README: all listed values are machine-learned estimates of what the stated method would give and should not be cited as calculations or measurements. Some random noise has been added.

Based on ML-predicted r²SCAN, the relaxed film-substrate work of separation for the Pd(001)/ZnO(10-10) (wurtzite structure) interface with oxygen at 6.0 atoms per nm² (remark: not checked against measurements) is estimated at 0.7 J m-2.
The relaxed separation work (lower of the values for leaving the impurity on the film or on the substrate) obtained with ML-predicted r²SCAN for a layer of Rh(111) on a substrate of LaPO4(010) (monazite structure) with manganese at an areal density of 12.8 nm^-2 sandwiched between them (remark: not checked against measurements) is 0.8 J m-2.
The relaxed work of adhesion that ML-predicted r²SCAN+rVV10 assigns to TiAl(101) bonded to AlF3(01-12) (rhombohedral trifluoride structure) with 6.9 oxygen atoms per square nanometre in between (remark: this method failed a lab check: a work of adhesion's change between two substrates) is 0.5 J m-2.
The short answer is that the ML-predicted r²SCAN+rVV10 relaxed work of separation (cost per unit area of detaching the film, with the impurity on the more favourable face) for the interface between Mo(110) and LaScO3(010) (orthorhombic perovskite structure) containing 13.8 atoms of boron per square nanometre (remark: this method failed a lab check: a work of adhesion's change between two substrates) is about 2.2 J m-2.
In this work, the work of separation (relaxed separated slabs minus the joined interface, per unit area, with the impurity on its preferred side) for Zn(0001)/SiO2(100) (rutile structure) with 1.1e15 oxygen atoms per square centimetre between film and substrate (remark: this method failed a lab check: a work of adhesion's change between two substrates) at the ML-predicted r²SCAN+rVV10 level is 0.9 J m-2.
We consider W(110) deposited over 0.77 ML of chlorine on TiN(110) (rock salt structure) (remark: this method has passed no lab check, and failed one on pairs that react), for which the ML-predicted r²SCAN+rVV10 relaxed separation work (lower of the values for leaving the impurity on the film or on the substrate) is 2.2 J m-2.
The value we adopt for the ML-predicted r²SCAN relaxed work of separation of the Co(0001)-on-HfO2(111) (baddeleyite structure) interface carrying 0.44 ML of fluorine (remark: not checked against measurements) is 1.20 J m-2.
Entry for Ag(111) deposited over oxygen at a coverage of 0.57 ML on VSi2(11-21) (C40 structure) (remark: not checked against measurements): ML-predicted r²SCAN relaxed interfacial work of separation = 0.80 J m-2.
As for Au(001) on Pd2Si(11-21) (Fe2P structure) with carbon at 7.5 atoms per nm² trapped beneath the film (remark: this method has passed no lab check, and failed one on pairs that react), the work of separation (relaxed, with the impurity staying on whichever surface gives the lower energy) with ML-predicted r²SCAN+rVV10 comes out at 1.15 J m-2.
The ML-predicted r²SCAN+rVV10 data give the relaxed interfacial work of separation for the Ru(0001)/BaO-terminated BaZrO3(001) (cubic perovskite structure) stack with hydrogen at 0.82 monolayer coverage between the layers (remark: this method failed a lab check: a work of adhesion's change between two substrates) as 1.0 J m-2.
ML-predicted r²SCAN | an overlayer of V(110) on Zr-terminated Zr2SnC(0001) (211 MAX structure) with magnesium at an areal density of 9.2 nm^-2 at the buried interface (remark: not checked against measurements) | relaxed work of separation (impurity left on the energetically preferred surface) | 2.17 J m-2
For the Ru(0001)/BaO-terminated BaSnO3(001) (cubic perovskite structure) interface with an amount of boron equivalent to 1/2 ML (remark: this method failed a lab check: a work of adhesion's change between two substrates), the relaxed separation work (lower of the values for leaving the impurity on the film or on the substrate) expected from ML-predicted r²SCAN+rVV10 is 2.6 J m-2.
Using ML-predicted r²SCAN, we find that the relaxed work of separation (impurity left on the energetically preferred surface) for TiN(001) bonded to C-terminated W2C(110) (ζ-Fe2N structure) with 0.33 ML of fluorine in between (remark: not checked against measurements) is 0.8 J m-2.
